| Formula | Symmetry | Theory | Debye temperature [K] |
|---|---|---|---|
| hexagonal Ca2Ge8P | No. 187 | ML-DFT (r2SCAN) | 321 |
| cubic Co7Al | No. 225 | ML-DFT (r2SCAN) | 441 |
| orthorhombic SnNCl | No. 59 | ML-r2SCAN+rVV10 | 308 |
| rhombohedral Zr3NbC2N2 | No. 166 | ML-DFT (r2SCAN) | 719 |
| cubic LaMgPdIr | No. 216 | ML-DFT (r2SCAN) | 172 |
| hexagonal Ag3Ba | No. 194 | ML-DFT (r2SCAN) | 165 |
| hexagonal YRu3Ga2 | No. 191 | ML-DFT (r2SCAN) | 363 |
| Hf12Zr8TeSe7 | C2 | ML-DFT (r2SCAN) | 292 |
| rhombohedral Y4PtCu2Ag | No. 166 | ML-DFT (r2SCAN) | 251 |
| monoclinic BaNa2RuF8 | No. 10 | ML-DFT (r2SCAN) | 287 |
| monoclinic Zr3V | No. 11 | ML-DFT (r2SCAN) | 287 |
| tetragonal ScFeZr2O | No. 123 | ML-DFT (r2SCAN) | 440 |
| rhombohedral ScHf4C3N2 | No. 166 | ML-DFT (r2SCAN) | 598 |
| monoclinic K3Ni(CO3)(PO4) | No. 11 | ML-r2SCAN+U | 352 |
| tetragonal Y2Ru7Al | No. 115 | ML-DFT (r2SCAN) | 279 |
| SrCaCu5Ge2 | P4/mmm | ML-DFT (r2SCAN) | 300 |